Surrogate-model predictions

## Zr(10-11) (P6₃/mmc)/LiO(10-12) (P6₃/mmc) junction
estimated r2SCAN+rVV10 results
remark: this method failed a lab check: work of separation
W_sep: 8.92 J/m2

## HoMg(100) (Pm-3m)/Ta₃N₅(110) (Cmcm) junction
estimated r2SCAN+rVV10 results
remark: this method failed a lab check: work of separation
W_sep: 3.09 J/m2

## Fm-3m Au(111) on Pnma PtSi(100)
estimated r2SCAN+rVV10 results
W_sep: 2.35 J/m2

## TiSb₂(112) (I4/mcm)/Ca₂SnO₄(010) (Pbam) junction
estimated r2SCAN+rVV10 results
remark: this method failed a lab check: work of separation
W_sep: 2.07 J/m2